ML estimates for possibly hypothetical materials (not first-principles results).

With ML-r²SCAN+rVV10, we obtain for YGe2 (space group Cmcm) a bulk modulus K of 80 GPa.
Calculations on Ta2O5/Al2O3-doped SiO2 glass (10.1 mol% Ta2O5 and 1.7 mol% Al2O3) with ML-r2SCAN (remark: a learned potential made the glass) yield a formation energy per atom of -2.93 eV atom⁻¹.